Estimated by a model fitted to DFT

interface between Re(0001) and ZrO2(100) (polar orthorhombic hafnia structure)
functional: surrogate r²SCAN+rVV10
remark: this method failed a lab check: a work of adhesion's change between two substrates
separation work: 1.82 J/m^2

film of W(100) [Im-3m] on orthorhombic CaCl2(100)
functional: surrogate r²SCAN+rVV10
remark: this method failed a lab check: work of separation
ideal work of separation (W_sep): 0.78 J/m^2

film of hexagonal Co(10-10) on hexagonal BaAgSb(10-10)
functional: surrogate r²SCAN+rVV10
remark: this method failed a lab check: work of separation
ideal work of separation (W_sep): 1.49 J/m^2

P4/mmm CuAu(101) on Pnma MoO3(100)
functional: surrogate r²SCAN+rVV10
remark: this method failed a lab check: work of separation
ideal work of separation (W_sep): 0.62 J/m^2

Cmcm Hf3AlN(010) on I41/amd WB(001)
functional: surrogate r²SCAN+rVV10
ideal work of separation (W_sep): 4.72 J/m^2

R-3c Ti2O3(0001) on C2/m NbAs2(10-1)
functional: surrogate r²SCAN+rVV10
ideal work of separation (W_sep): 1.91 J/m^2

film of hexagonal Mg(10-10) on hexagonal Er(0001)
functional: surrogate r²SCAN+rVV10
ideal work of separation (W_sep): 1.94 J/m^2

film of cubic ScB12(110) on orthorhombic ZrGe(010)
functional: surrogate r²SCAN+rVV10
ideal work of separation (W_sep): 3.35 J/m^2

Sr(111) on TiSi(110) (FeB structure)
functional: surrogate r²SCAN+rVV10
remark: this method has passed no lab check, and failed one on pairs that react
separation work: 1.68 J/m^2

film of cubic NaBr(100) on orthorhombic SrSnO3(010)
functional: surrogate r²SCAN+rVV10
ideal work of separation (W_sep): 1.13 J/m^2

Pm-3m ThRh3(100) on R-3m Ba2NF(10-14)
functional: surrogate r²SCAN+rVV10
remark: this method failed a lab check: work of separation
ideal work of separation (W_sep): 2.34 J/m^2

film of hexagonal Ti5Si3(10-10) on tetragonal SrWO4(001)
functional: surrogate r²SCAN+rVV10
remark: this method failed a lab check: work of separation
ideal work of separation (W_sep): 2.13 J/m^2

film of tetragonal WSi2(101) on hexagonal MoSe2(0001)
functional: surrogate r²SCAN+rVV10
remark: this method failed a lab check: work of separation
ideal work of separation (W_sep): 0.36 J/m^2

film of cubic Th(110) on rhombohedral SrCN2(01-12)
functional: surrogate r²SCAN+rVV10
remark: this method failed a lab check: work of separation
ideal work of separation (W_sep): 0.87 J/m^2

film of hexagonal Ti5Si3(10-10) on hexagonal TiSe(10-10)
functional: surrogate r²SCAN+rVV10
ideal work of separation (W_sep): 2.57 J/m^2

film of trigonal Ni2In3(01-11) on cubic Co(110)
functional: surrogate r²SCAN+rVV10
ideal work of separation (W_sep): 2.7 J/m^2

film of orthorhombic Ti2Se(100) on tetragonal Ba2HfS4(001)
functional: surrogate r²SCAN+rVV10
remark: this method failed a lab check: work of separation
ideal work of separation (W_sep): 1.21 J/m^2

film of hexagonal Pt2Si3(0001) on tetragonal In(101)
functional: surrogate r²SCAN+rVV10
ideal work of separation (W_sep): 1.95 J/m^2

film of trigonal SiTe2(10-10) on cubic ZnS(111)A
functional: surrogate r²SCAN+rVV10
remark: this method failed a lab check: work of separation
ideal work of separation (W_sep): 0.81 J/m^2

film of rhombohedral Bi2Te3(0001) on trigonal SrZn2As2(0001)
functional: surrogate r²SCAN+rVV10
ideal work of separation (W_sep): 0.47 J/m^2

film of cubic TiRe(110) on orthorhombic OsAs2(010)
functional: surrogate r²SCAN+rVV10
remark: this method failed a lab check: work of separation
ideal work of separation (W_sep): 3.82 J/m^2

film of orthorhombic CrB4(101) on tetragonal Mn3Ga(001)
functional: surrogate r²SCAN+rVV10
ideal work of separation (W_sep): 4.13 J/m^2

film of tetragonal TaNi2(110) on cubic HfC(100)
functional: surrogate r²SCAN+rVV10
ideal work of separation (W_sep): 3.2 J/m^2

Pm-3m ScAl3(111) on Fm-3m Ca(110)
functional: surrogate r²SCAN+rVV10
ideal work of separation (W_sep): 1.41 J/m^2

film of cubic PrHg(111) on cubic YMg(100)
functional: surrogate r²SCAN+rVV10
ideal work of separation (W_sep): 2 J/m^2

film of hexagonal Ti(10-11) on cubic Cr(100)
functional: surrogate r²SCAN+rVV10
ideal work of separation (W_sep): 3.69 J/m^2

film of tetragonal Hf3Ge(100) on cubic LuS(100)
functional: surrogate r²SCAN+rVV10
ideal work of separation (W_sep): 2.4 J/m^2

interface between Cu(111) and HfC(110) (rock salt type)
functional: surrogate r²SCAN+rVV10
remark: this method has passed no lab check, and failed one on pairs that react
separation work: 3.62 J/m^2

Cmcm HfTe5(010) on F-43m ZnSe(111)A
functional: surrogate r²SCAN+rVV10
remark: this method failed a lab check: work of separation
ideal work of separation (W_sep): 0.28 J/m^2

film of orthorhombic ZrPtGe(001) on hexagonal Zn(10-10)
functional: surrogate r²SCAN+rVV10
ideal work of separation (W_sep): 2.44 J/m^2

film of tetragonal Ta2Si(112) on orthorhombic TaNi3(001)
functional: surrogate r²SCAN+rVV10
ideal work of separation (W_sep): 4.97 J/m^2

film of cubic RbCl(110) on orthorhombic Sr2Nb2O7(010)
functional: surrogate r²SCAN+rVV10
ideal work of separation (W_sep): 0.49 J/m^2